ML-r2SCAN+rVV10 with HSE06 band edges gives the sulfur self-interstitial (S<sub>i</sub>) in CaMo<sub>3</sub>S<sub>4</sub> [#2] (in the growth that favours it most) (remark: further charges may be stable) an E<sub>form</sub> (E<sub>F</sub> at midgap) of 1.81 eV. ML-DFT-r2SCAN gives crystalline Ta3Pd on amorphous Al2O3 with 4.5 O/nm² between them (remark: a learned potential made the glass; this method failed a lab check) an effective work function of the metal on the dielectric of 4.15 eV. ML-DFT-r2SCAN predicts that the (10-10) ZrGa<sub>2</sub> surface [#180] has a work function of 3.92 eV. ML-HSE06 + SOC gives the ZnO–Ga<sub>0.3125</sub>Al<sub>0.6875</sub>N heterointerface, strained to AlN (0001) (remark: this method failed a lab check) a valence band discontinuity ΔE<sub>v</sub> (positive if higher in the first layer) of 0.70 eV.